A fitted model's guesses (not first-principles results)

When Li3LaNp2Se6 (C2/m) is calculated with ML-r2SCAN+rVV10, the magnetisation is 0.322 T.